Rough figures, taken from calculations and perturbed at random

HfSiO4 (I41/amd), Y on Hf's site next to a vacancy of O | approximate HSE06 | binding energy E_b (positive means attraction) for neutral defects: 3.32 eV
monoclinic zirconia (P2_1/c, monoclinic), complex of yttrium at the zirconium position and tantalum at the zirconium position | approximate HSE06 | binding energy E_b (positive means attraction) for Ta_Zr^{0} + Y_Zr^{-} → (Ta_Zr–Y_Zr)^{-}: -0.04 eV
zinc-blende gallium arsenide (F-43m, cubic), complex of nitrogen at the arsenic position and copper at the gallium position | approximate HSE06 | (0/-) charge transition level above the VBM: 0.6 eV
Sc2O3 (Ia-3), Hf migration by the vacancy mechanism, bixbyite, on Sc's site, paired with a vacancy of Sc, charge -2 | approximate r2SCAN | migration energy (E_m) for three-dimensional transport: 2.84 eV